Surrogate-model predictions

## wurtzite aluminum nitride, Mg–Cl defect pair (Mg(Al)–Cl(i))
ML-hybrid DFT (HSE06) results
pair binding energy (energy released on pairing) for Mg(Al)′ + Cl(i)^× ⇌ (Mg(Al)-Cl(i))′: 0.55 eV

## diamond cubic silicon, substitutional Ag dopant neighboring a substitutional vanadium dopant
ML-predicted hybrid DFT (HSE06) results
pair binding energy (energy released on pairing) for Ag(Si)^× + vanadium(Si)^× ⇌ (Ag(Si)-vanadium(Si))^×: 1.4 eV

## HfO2 (Pca21), Al on Hf's site next to O on Hf's site
surrogate hybrid DFT (HSE06) results
pair binding energy (energy released on pairing) for E_F at the CBM: 0.22 eV

## cubic aluminum arsenide, N–vacancy defect pair (NAs–VAl)
surrogate hybrid DFT (HSE06) results
remark: shallow levels aren't counted
triple acceptor level (2-/3-) above E_v: 1.43 eV